YN₂Ge₂(001) [P4/mbm, tetragonal]
functional: ML-r2SCAN+rVV10
work function: 4.29 eV

Ca₄O₃(001) [Pmm2, orthorhombic]
functional: ML-r2SCAN meta-GGA
work function: 3.19 eV

Ca2MgSn9 [P4/mmm], (101) surface
functional: ML-r2SCAN meta-GGA
work function: 3.84 eV

Sc₂CuSb(115) [Amm2, orthorhombic]
functional: ML-r2SCAN meta-GGA
work function: 3.75 eV

Hf2Te3 [C2/m], (010) surface
functional: ML-GGA-PBEsol
work function: 4.35 eV

Y2PtSi2 [C2/m], (510) surface
functional: ML-r2SCAN meta-GGA
work function: 3.72 eV

ZrMo [Imma], (001) surface
functional: ML-r2SCAN meta-GGA
work function: 3.99 eV

ErTcB4 [Pbam], (041) surface
functional: ML-r2SCAN meta-GGA
work function: 4.14 eV

Y₂Pd₃Al₅(010) [Cmc2₁, orthorhombic]
functional: ML-r2SCAN meta-GGA
work function: 3.98 eV

V5CAs3 [P63/mcm], (10-11) surface
functional: ML-r2SCAN meta-GGA
work function: 4.27 eV

Ag₅Zn₄Ga(110) [P4/mmm, tetragonal]
functional: ML-r2SCAN meta-GGA
work function: 4.57 eV

Hf₂Mo₃Ge₄(110) [Pnma, orthorhombic]
functional: ML-r2SCAN meta-GGA
work function: 4.34 eV

aluminum arsenide(10-13) [P6₃/mmc, hexagonal]
functional: ML-r2SCAN+rVV10
work function: 5.20 eV

VCr4Co3 [I4/mcm], (101) surface
functional: ML-r2SCAN meta-GGA
work function: 4.16 eV

Dy₄B₃C₄(10-1) [P-1, triclinic]
functional: ML-r2SCAN meta-GGA
work function: 2.94 eV

CaLaAu₂(100) [P2₁/m, monoclinic]
functional: ML-r2SCAN meta-GGA
work function: 3.02 eV